amorphous 54.5SiO2–38.5CaO–7Al2O3 (mol%) by ML-r2SCAN+rVV10 (remark: a learned potential made the glass) → formation energy -3.2 eV/atom
amorphous 94.2TiO2–5.8B2O3 (mol%) by ML-r2SCAN+rVV10 (remark: a learned potential made the glass) → formation energy -3.2 eV/atom
amorphous Y70Hf19Zr11 oxide by ML-r2SCAN+rVV10 (remark: a learned potential made the glass) → formation energy -3.8 eV/atom
amorphous 33.6Al2O3–40SiO2–13.6B2O3–12.8P2O5 (mol%) by ML-r2SCAN+rVV10 (remark: a learned potential made the glass) → formation energy -2.9 eV/atom
Fe60Hf15Pt18Si7 metallic glass by ML-DFT (r2SCAN) (remark: a learned potential made the glass) → formation energy -0.2 eV/atom
Ni69Cu18B13 metallic glass by ML-DFT (r2SCAN) (remark: a learned potential made the glass) → formation energy 0.0 eV/atom
amorphous 67.5ZnO–19.9In2O3–12.6Al2O3 (mol%) by ML-r2SCAN+rVV10 (remark: a learned potential made the glass) → formation energy -2.0 eV/atom
amorphous Mg43Sb22Te21Se14 by ML-r2SCAN+rVV10 (remark: a learned potential made the glass) → formation energy -0.7 eV/atom
a-Ge17Sb59Te24 by ML-r2SCAN+rVV10 (remark: a learned potential made the glass) → formation energy 0.1 eV/atom
amorphous 88.9SiO2–11.1Sc2O3 (mol%) by ML-r2SCAN+rVV10 (remark: a learned potential made the glass) → formation energy -3.1 eV/atom
amorphous 20.3Ga2O3–19.6Li2O–36.4SnO2–23.8HfO2 (mol%) by ML-r2SCAN+rVV10 (remark: a learned potential made the glass) → formation energy -2.3 eV/atom
a-Ga9Se85S6 by ML-r2SCAN+rVV10 (remark: a learned potential made the glass) → formation energy 0.0 eV/atom
a-B62H25Bi13 (mass density 1.854 g cm⁻³) by ML-r2SCAN+rVV10 (remark: a learned potential made the glass) → formation energy 0.1 eV/atom
Fe35B27Zr28P10 metallic glass by ML-DFT (r2SCAN) (remark: a learned potential made the glass) → formation energy -0.3 eV/atom
a-Y0.61Sr0.39O1.154N0.1 by ML-r2SCAN+rVV10 (remark: a learned potential made the glass) → formation energy -3.3 eV/atom
a-La0.43Al0.22Y0.18Si0.17O1.133N0.301 by ML-r2SCAN+rVV10 (remark: a learned potential made the glass) → formation energy -3.1 eV/atom